| formula | symmetry | theory | largest sphere-integrated spin magnetisation [Bohr magnetons] |
|---|---|---|---|
| orthorhombic ZnCrO₄B | Pmc2₁, no. 26 | ML-r2SCAN+U | 2.5 |